Estimated by a model fitted to DFT

crystal	theory	work per unit area to separate the interface into two free surfaces [J m-2]
I41/amd YSi2(001) on Pnma SrRuO3(010)	surrogate r²SCAN+rVV10	3.05